Rough figures, taken from calculations and perturbed at random.

For the barrier height ΦBn for a film of P42/mnm TaO2(100) on P-3m1 SrMg2As2(0001) (remark: this method failed a lab check: a barrier's change between two metals on one substrate), the approximate r2SCAN+rVV10 with HSE06 band edges value is 1.00 eV.
Question: For Pm-3m TiRe(100) on P213 RuGe(100) (remark: this method failed a lab check: a barrier's change between two metals on one substrate), what is the barrier height ΦBn in approximate r2SCAN+rVV10 with HSE06 band edges? Answer: 0.2 eV.
For ZrNi2Ga on InAs(001) (remark: this method failed its lab check), the barrier height ΦBn at the approximate r2SCAN with HSE06 band edges level of theory is -0.60 eV.
Estimated barrier height ΦBn for a film of P-6m2 MoP(0001) on R3m MoS2(0001) (remark: this method failed a lab check: a barrier's change between two metals on one substrate) (approximate r2SCAN+rVV10 with HSE06 band edges): about 0.9 eV.
Result for LaS on GaN(0001) (remark: this method failed its lab check), approximate r2SCAN with HSE06 band edges level, barrier height ΦBn: -0.11 eV.
This section concerns Fe3Si on GaP(110) (remark: this method failed a lab check: a barrier's change between two contacts on one III–V crystal; this method failed a lab check: a barrier's change between two nitrides or other such compounds on Si or Ge), whose barrier height ΦBn in approximate r2SCAN with HSE06 band edges is 0.7 eV.
Here the barrier height ΦBn for ErAu on Ge(110) (remark: this method failed its lab check; 4f levels left out) is given by approximate r2SCAN with HSE06 band edges as 0.9 eV.
Question: For In on InAlAs2(110) (remark: this method failed a lab check: a barrier's change between two contacts on one III–V crystal; this method failed a lab check: a barrier's change between two nitrides or other such compounds on Si or Ge), what is the barrier height ΦBn in approximate r2SCAN with HSE06 band edges? Answer: 0.98 eV.
Density functional theory with approximate r2SCAN+rVV10 with HSE06 band edges puts the barrier height ΦBn for Zr-terminated CaZrO3(010) (orthorhombic perovskite type) with a TiAl(101) overlayer at about 1.2 eV.
For the barrier height ΦBn of a film of Fm-3m Al(100) on R-3m KNdS2(10-14) (remark: this method failed a lab check: a barrier's change between two metals on one substrate; 4f levels left out), approximate r2SCAN+rVV10 with HSE06 band edges yields 0.75 eV.
Within the approximate r2SCAN with HSE06 band edges approximation, the barrier height ΦBn for Au3In on In2AsP(001) (remark: this method failed its lab check) takes the value 0.2 eV.
According to approximate r2SCAN+rVV10 with HSE06 band edges, the barrier height ΦBn for a film of Pm-3m TiRe(100) on P-4m2 AlInP2(100) [zincblende (110)] (remark: this method failed a lab check: a barrier's change between two metals on one substrate) equals about 1.2 eV.
In approximate r2SCAN with HSE06 band edges, the barrier height ΦBn associated with TaS2 on 4H-SiC(000-1) (remark: this method failed its lab check) is about 2.00 eV.
Evaluating the barrier height ΦBn for TiAl on AlAs(001) (remark: this method failed a lab check: a barrier's change between two contacts on one III–V crystal; this method failed a lab check: a barrier's change between two nitrides or other such compounds on Si or Ge) with approximate r2SCAN with HSE06 band edges gives about 0.9 eV.
In the approximate r2SCAN with hybrid band edges description of an a-GaO1.29N0.14/ML MoTe2 stack (remark: a learned potential made the glass; this method failed its lab check), the CBO (Ga1O1.29N0.14 relative to MoTe2) is about -0.2 eV.
Approximate r2SCAN with HSE06 band edges puts the barrier height ΦBn for VNi3 on AlGaAs2(110) (remark: this method failed its lab check) at 0.6 eV.
Here the CBO (Al0.5Si0.5O0.39N0.91 relative to Si) for an a-Al0.5Si0.5O0.39N0.91/Si stack (remark: a learned potential made the glass; this method failed its lab check) is given by approximate r2SCAN with hybrid band edges as 1.6 eV.
